Values estimated by a neural network for possibly hypothetical materials (not simulated directly)

ML-r²SCAN+rVV10 shifted to the HSE06 gap run on Ge7H2O3 (P21/c) finished: double refraction at long wavelengths = 0.3
ML-r²SCAN shifted to the HSE06 gap run on GaMgAgF6 (Amm2, No. 38) finished: double refraction at long wavelengths = 0.012
ML-r²SCAN shifted to the HSE06 gap run on GaNdGe2O7 (P21/c, No. 14) finished: double refraction at long wavelengths = 0.04
ML-r²SCAN shifted to the HSE06 gap run on RuIrBaO6 (P312, No. 149) finished: double refraction at long wavelengths = 0.8
ML-r²SCAN+rVV10 shifted to the HSE06 gap run on Na2Rb3CsP2 (P3m1, No. 156) finished: double refraction at long wavelengths = 0.07
ML-r²SCAN+rVV10 shifted to the HSE06 gap run on C11H20AuClN2 (C2/c, No. 15) finished: double refraction at long wavelengths = 0.11
ML-r²SCAN shifted to the HSE06 gap run on Dy2O5C (Cmcm, No. 63) finished: double refraction at long wavelengths = 0.09
ML-r²SCAN+rVV10 shifted to the HSE06 gap run on SnSi2O5 (P21/c) finished: double refraction at long wavelengths = 0.05
ML-r²SCAN+U shifted to the HSE06 gap run on Mg3Cr4As6O24 (P-1, No. 2) finished: double refraction at long wavelengths = 0.05
ML-r²SCAN+U shifted to the HSE06 gap run on RuMn2Na3O6 (C2/m, No. 12) finished: double refraction at long wavelengths = 0.6
ML-r²SCAN+rVV10 shifted to the HSE06 gap run on CsCuS (C2/m) finished: double refraction at long wavelengths = 0.3
ML-r²SCAN+rVV10 shifted to the HSE06 gap run on Tl4RhPCl12 (P4/mmm) finished: double refraction at long wavelengths = 0.04
ML-r²SCAN shifted to the HSE06 gap+SOC run on Rb2LaBiSe4 (P2/m) finished: double refraction at long wavelengths = 0.3
ML-r²SCAN shifted to the HSE06 gap run on Al2SiSe (I-42d, No. 122) finished: double refraction at long wavelengths = 0.04
ML-r²SCAN shifted to the HSE06 gap run on LaHoSc7Bi7O24 (P2) finished: double refraction at long wavelengths = 0.04
ML-r²SCAN shifted to the HSE06 gap+SOC run on UK4O5 (I4/m, No. 87) finished: double refraction at long wavelengths = 0.06
ML-r²SCAN shifted to the HSE06 gap run on Mo2GaKO8 (P-3m1, No. 164) finished: double refraction at long wavelengths = 0.03
ML-r²SCAN shifted to the HSE06 gap run on Zn3InAlO6 (R3m) finished: double refraction at long wavelengths = 0.013
ML-r²SCAN+U shifted to the HSE06 gap run on NiCaF6 (R-3m, No. 166) finished: double refraction at long wavelengths = 0.07
ML-r²SCAN shifted to the HSE06 gap run on ThCuKS3 (Cmcm, No. 63) finished: double refraction at long wavelengths = 0.21
ML-r²SCAN shifted to the HSE06 gap run on BaDy2B8O16 (Fdd2, No. 43) finished: double refraction at long wavelengths = 0.04
ML-r²SCAN+rVV10 shifted to the HSE06 gap run on PdNiBaSe3 (P-1, No. 2) finished: double refraction at long wavelengths = 0.6
ML-r²SCAN shifted to the HSE06 gap run on Bi2Gd2B2O9 (C2, No. 5) finished: double refraction at long wavelengths = 0.07
ML-r²SCAN+rVV10 shifted to the HSE06 gap run on AlLiRb2Sb2 (Ibam, No. 72) finished: double refraction at long wavelengths = 0.18